compound, symmetry, case, functional, remark, result
MoBr3, P63/mcm, -, ML-r2SCAN+U+rVV10, without LO-TO splitting, highest zone-center phonon frequency 254 cm-1
zirconium nickel silicide Zr3Ni2Si3, "Cmcm, orthorhombic", "diffusion of interstitial Si, path: the easiest", ML-r2SCAN on a learned potential's paths, -, migration barrier 1.73 eV